# Properties predicted by machine learning for known or invented materials (not calculations)

Q: What does ML-r2SCAN give for CuAsSe in P2_13?
A: The resistivity ρ at 300 K is 42.6 μΩ cm.

Q: What does ML-r2SCAN give for Zr11N15 in C2/m?
A: The resistivity ρ at 300 K is 136 μΩ cm.